Surrogate-model predictions

| Compound | Theory | Work of separation [J/m²] |
|---|---|---|
| Pbcn Rh2S3(100) on Pca21 PtGeSe(010) | ML-predicted r2SCAN+rVV10 | 1.18 |
| PbSe(100) [Fm3̄m]/Ba₂BiSbO₆(011̄2) [R3̄] interface | ML-predicted r2SCAN+rVV10 | 0.64 |